Predictions of a model fitted to DFT for materials that may not exist (not calculations)

Formula; Symmetry; System; Theory; Remark; Result
NaV8S10; No. 25; -; ML-HSE; -; predicted VBM–CBM gap 0.70 eV
ScTi6Pd7; R-3; (11-20) surface; ML-r²SCAN; -; surface energy γ 1.64 J/m2
Mg6Ge7; No. 166; -; ML-r²SCAN; -; bulk modulus K 58 GPa
32.1B2O3·32.1SiO2·13.9Al2O3·21.9TiO2 glass; -; -; ML-r²SCAN; a learned potential made the glass; static relative permittivity εr 5.50
zinc germanium dinitride (ZnGeN2); No. 33; germanium on the nitrogen site; ML-HSE; further charges may be stable; acceptor level (0/−1) above Ev 2.35 eV
Ge8Si9S83 glass; -; -; ML-r2SCAN+D3; a learned potential made the glass; formation energy per atom -0.18 eV atom⁻¹
K3Ce2YS6; C2/m; -; ML-r2SCAN+rVV10; -; me* 1.47 m₀
Mg3CdNb2O9; No. 164; -; ML-r²SCAN; -; shear modulus G 73 GPa
zinc tin diarsenide (ZnSnAs2); No. 122; arsenic on the tin site; ML-r2SCAN with HSE06 band edges; further charges may be stable; acceptor level (0/−1) above Ev 0.92 eV
La3IrO7; P21/m; -; ML-r²SCAN; -; me* 5.7 m₀
Th3AgN; Imma; neutral N vacancy, N-rich; ML-r²SCAN; -; E_f 4.11 eV
Ca2NbBiSi2O10; No. 2; magnesium at the calcium position, in the growth limit that most favours this defect; ML-r2SCAN with HSE06 band edges; further charges may be stable; midgap formation energy 0.80 eV